Estimates for ideal, clean interfaces

When Fm-3m Ac(111) on P-3m1 ZrSe2(0001) is calculated with surrogate r²SCAN+rVV10 (remark: this method failed a lab check: work of separation), the work of separation is 1.69 J/m².
When Ta₂Se(001) (P4/nmm) on NiGe(001) (Pnma) is calculated with surrogate r²SCAN+rVV10, the work of separation is 0.71 J/m².
We ran surrogate r²SCAN+rVV10 on Pd(110) (Fm3̄m) on TmTl(110) (Pm3̄m) and found that its work of separation is 3.92 J/m².
When Ta₃AlC₂(0001) (P6₃/mmc) on RuO₂(101) (P4₂/mnm) is calculated with surrogate r²SCAN+rVV10, the work of separation is 5.08 J/m².
We ran surrogate r²SCAN+rVV10 on Fm-3m HfC(100) on P6/mmm CoSn(10-10) and found that its work of separation is 2.27 J/m².
We ran surrogate r²SCAN+rVV10 on Al(001) deposited on TaN-ended TaN(101̄1) (tungsten carbide structure) (remark: this method has passed no lab check, and failed one on pairs that react) and found that its work of separation is 3.03 J/m².
When NiB(010) (Cmcm) on Pd₂B(010) (Pnnm) is calculated with surrogate r²SCAN+rVV10, the work of separation is 2.96 J/m².
We ran surrogate r²SCAN+rVV10 on F-43m LiZnN(110) on P21/m TiS3(001) and found that its work of separation is 0.61 J/m².
We ran surrogate r²SCAN+rVV10 on Ta₂N(0001) (P3̄1m) on HfO₂(111) (Fm3̄m) (remark: this method failed a lab check: work of separation) and found that its work of separation is 2.32 J/m².
We ran surrogate r²SCAN+rVV10 on Ta₂GaC(0001) (P6₃/mmc) on Ag(111) (Fm3̄m) and found that its work of separation is 3.39 J/m².
We ran surrogate r²SCAN+rVV10 on Pnma Ru4Si3(010) on I4/mcm CoSn2(110) and found that its work of separation is 2.55 J/m².
We ran surrogate r²SCAN+rVV10 on VNi₃(101) (I4/mmm) on Pt(111) (Fm3̄m) and found that its work of separation is 5.44 J/m².